Estimated by a model fitted to DFT

Compound; Theory; Remark; Result
Pmn21 WTe2(001) deposited on P-3m1 TiSe2(0001); ML-r²SCAN+rVV10; -; work per unit area to separate the interface into two free surfaces 0.36 J/m²
Fm-3m ScSe(100) deposited on R-3m Ba3Nb2O8(01-12); ML-r²SCAN+rVV10; this method failed a lab check: work of separation; work per unit area to separate the interface into two free surfaces 1.03 J/m²
P63/mmc Hf(10-10) deposited on Fmmm Cs2P3(001); ML-r²SCAN+rVV10; this method failed a lab check: work of separation; work per unit area to separate the interface into two free surfaces 1.2 J/m²
Cmcm CaAg(010) on Immm Na2PtO2(010); ML-r²SCAN+rVV10; this method failed a lab check: work of separation; work per unit area to separate the interface into two free surfaces 1.13 J/m²
Pm-3m KMgH3(100) deposited on F-43m GaAs(100); ML-r²SCAN+rVV10; -; work per unit area to separate the interface into two free surfaces 0.97 J/m²
P6/mmm NbAu2(10-10) deposited on P-3m1 CaMg2N2(0001); ML-r²SCAN+rVV10; this method failed a lab check: work of separation; work per unit area to separate the interface into two free surfaces 2.42 J/m²
Fm-3m TiC(100) deposited on Fm-3m KF(100); ML-r²SCAN+rVV10; this method failed a lab check: work of separation; work per unit area to separate the interface into two free surfaces 0.3 J/m²
Fm-3m Rh(110) deposited on I4/mmm NbPd3(112); ML-r²SCAN+rVV10; -; work per unit area to separate the interface into two free surfaces 4.35 J/m²
Im-3m W(110) deposited on I-42d AgInTe2(110); ML-r²SCAN+rVV10; this method failed a lab check: work of separation; work per unit area to separate the interface into two free surfaces 2.12 J/m²
I4/m Nb5Se4(100) on Imma BaPbO3(001); ML-r²SCAN+rVV10; this method failed a lab check: work of separation; work per unit area to separate the interface into two free surfaces 2.14 J/m²
R-3m RbDyO2(10-11) deposited on R-3m YOF(0001); ML-r²SCAN+rVV10; -; work per unit area to separate the interface into two free surfaces 0.28 J/m²
P-6m2 WC(11-20) deposited on R-3 Y6WO12(10-11); ML-r²SCAN+rVV10; this method failed a lab check: work of separation; work per unit area to separate the interface into two free surfaces 2.68 J/m²
P63/mmc Be(0001) on R-3m RbDyS2(11-20); ML-r²SCAN+rVV10; this method failed a lab check: work of separation; work per unit area to separate the interface into two free surfaces 1.11 J/m²
R-3m PtCoO2(01-12) deposited on Fm-3m Li2S(110); ML-r²SCAN+rVV10; this method failed a lab check: work of separation; work per unit area to separate the interface into two free surfaces 0.96 J/m²
Pm-3m TmTl(100) deposited on P4/nmm NdOCl(001); ML-r²SCAN+rVV10; this method failed a lab check: work of separation; work per unit area to separate the interface into two free surfaces 1 J/m²
P4/mmm TiAlN2(001) [rock salt (100)] deposited on R-3m Bi(0001); ML-r²SCAN+rVV10; -; work per unit area to separate the interface into two free surfaces 0.99 J/m²
P42/mnm RuO2(110) deposited on Fm-3m ThN(100); ML-r²SCAN+rVV10; -; work per unit area to separate the interface into two free surfaces 4.51 J/m²
Fm-3m YSe(100) deposited on P4/mbm Hf3Ge2(100); ML-r²SCAN+rVV10; -; work per unit area to separate the interface into two free surfaces 1.51 J/m²
Pbcn W2C(101) deposited on Fm-3m Ag(110); ML-r²SCAN+rVV10; -; work per unit area to separate the interface into two free surfaces 2.6 J/m²
P63/mmc Ti3SiC2(0001) on P-31c Ti3O(0001); ML-r²SCAN+rVV10; -; work per unit area to separate the interface into two free surfaces 5.65 J/m²
P4/mmm MnPt(101) deposited on I4/mcm CoSn2(100); ML-r²SCAN+rVV10; -; work per unit area to separate the interface into two free surfaces 2.05 J/m²
Im-3m W(100) on F-43m BAs(100); ML-r²SCAN+rVV10; this method failed a lab check: work of separation; work per unit area to separate the interface into two free surfaces 4.34 J/m²
I4/mmm Ca4P2O(001) deposited on Fdd2 Ba3P4(100); ML-r²SCAN+rVV10; -; work per unit area to separate the interface into two free surfaces 0.79 J/m²
Pm-3m SmRh(110) deposited on I41md TaP(103); ML-r²SCAN+rVV10; -; work per unit area to separate the interface into two free surfaces 2.94 J/m²
Fm-3m YB12(110) on Fm-3m CsF(110); ML-r²SCAN+rVV10; this method failed a lab check: work of separation; work per unit area to separate the interface into two free surfaces 1.01 J/m²
Pm-3m HoHg(100) deposited on Fd-3m Y2Ti2O7(100); ML-r²SCAN+rVV10; this method failed a lab check: work of separation; work per unit area to separate the interface into two free surfaces 2.54 J/m²
Pm-3m MgAu(110) deposited on P-3m1 BaMg2Sb2(0001); ML-r²SCAN+rVV10; this method failed a lab check: work of separation; work per unit area to separate the interface into two free surfaces 1.04 J/m²
P6/mmm YCu5(0001) deposited on R-3m Ba3P2O8(0001); ML-r²SCAN+rVV10; this method failed a lab check: work of separation; work per unit area to separate the interface into two free surfaces 0.73 J/m²
Ccce AuSn4(110) deposited on Fm-3m MgO(100); ML-r²SCAN+rVV10; this method failed a lab check: work of separation; work per unit area to separate the interface into two free surfaces 0.36 J/m²
Im-3m V(100) on Fd-3m Si(100); ML-r²SCAN+rVV10; this method failed a lab check: work of separation; work per unit area to separate the interface into two free surfaces 4.07 J/m²
Cu(111)/MnP-type PdSi(011) interface; ML-r²SCAN+rVV10; this method has passed no lab check, and failed one on pairs that react; reversible work per unit area to separate the interface into two free surfaces 2.84 J/m²
P6/mmm SrAg5(11-21) deposited on I4/mcm W5Si3(101); ML-r²SCAN+rVV10; -; work per unit area to separate the interface into two free surfaces 2.71 J/m²